Learned estimates of DFT results:

Formula  Space group  Method  Remark  Result
orthorhombic ScSbSe$_{3}$  Fddd  ML-r²SCAN+rVV10  -  estimated energy gap 0.8 eV
CuZn(110) in contact with In$_{2}$O$_{3}$(110) (bixbyite type)  -  ML-r²SCAN+rVV10  this method failed a lab check  ideal work of separation 1.5 J/m2